Within ML-r2SCAN meta-GGA, melt-quenched amorphous In-Zn-Zr-O (cation ratio In:Zn:Zr = 40:39:21) (remark: a learned potential made the glass) is found to have a static dielectric constant of 17.1.
Within ML-r2SCAN meta-GGA, AgGa12 (Im-3) is found to have a shear modulus of 14.5 GPa.